ML estimates for known or invented materials:

LaAlNi4 (F-43m), La and Al on each other's sites, charge: 0 by ML-r²SCAN → defect formation energy E$_{form}$ of a closely spaced antisite pair 0.54 eV
Tl3Ir on amorphous ZrO2 by ML-r²SCAN (remark: a learned potential made the glass) → work of separation with slabs frozen at the interface geometry 0.33 J/m2